Surrogate-model predictions

{"compound": "GdScO3(110)/BeO(0001)B interface", "method": "ML-predicted r2SCAN+rVV10", "separation work [J/m^2]": 2.22}
{"compound": "Ti3AlC2(0001)/Zr2Ni(101) interface", "method": "ML-predicted r2SCAN+rVV10", "separation work [J/m^2]": 3.48}